Surrogate-model predictions

[ML-r2SCAN+rVV10] monoclinic titanium trisulfide (001) on rhombohedral boron subphosphide (10-11): interfacial work of separation = 1.55 J m-2
[ML-r2SCAN+rVV10] fcc copper(110) on orthorhombic scandium monogermanide (010): interfacial work of separation = 2.32 J m-2
[ML-r2SCAN+rVV10] P4/mmm NbIr(110) on P63/mmc Zr3Al3C5(0001): interfacial work of separation = 3.88 J m-2
[ML-r2SCAN+rVV10] tetragonal pentaniobium trisilicide (101) on monoclinic molybdenum dioxide (10-1): interfacial work of separation = 2.65 J m-2
[ML-r2SCAN+rVV10] tetragonal dicobalt boride (211) on rhombohedral AgScO₂(01-12) (remark: this method failed a lab check: work of separation): interfacial work of separation = 1.83 J m-2
[ML-r2SCAN+rVV10] cubic cesium tellurium bromide (111) on tetragonal tellurium dioxide (110): interfacial work of separation = 0.2 J m-2
[ML-r2SCAN+rVV10] rhombohedral RbTbSe₂(11-20) on hexagonal gallium(II) sulfide (0001): interfacial work of separation = 0.29 J m-2
[ML-r2SCAN+rVV10] hexagonal molybdenum diselenide (0001) on hexagonal cadmium sulfide (10-10): interfacial work of separation = 0.28 J m-2
[ML-r2SCAN+rVV10] Fm-3m Cu(110) on Imm2 Cu2SnTe3(101): interfacial work of separation = 1.89 J m-2
[ML-r2SCAN+rVV10] cubic BaMoO₃(111) on rock-salt indium monotelluride (111): interfacial work of separation = 1.7 J m-2
[ML-r2SCAN+rVV10] cobalt aluminide (110) on a tin dioxide (101) (rutile structure) substrate (remark: this method failed a lab check: a work of adhesion's change between two substrates): interfacial work of separation = 2.71 J m-2
[ML-r2SCAN+rVV10] hexagonal tungsten disulfide (0001) on mullite-type Bi₂Al₄O₉(100): interfacial work of separation = 0.16 J m-2
[ML-r2SCAN+rVV10] rhombohedral bismuth(0001) on orthorhombic YCuS₂(001) (remark: this method failed a lab check: work of separation): interfacial work of separation = 0.38 J m-2
[ML-r2SCAN+rVV10] antifluorite diiridium phosphide (110) on orthorhombic Ba₂ZnAs₂(010) (remark: this method failed a lab check: work of separation): interfacial work of separation = 1.45 J m-2
[ML-r2SCAN+rVV10] bcc sodium(111) on fcc platinum(100): interfacial work of separation = 2.47 J m-2
[ML-r2SCAN+rVV10] tetragonal NbPd₃(112) on hexagonal Al₅C₃N(0001) (remark: this method failed a lab check: work of separation): interfacial work of separation = 1.98 J m-2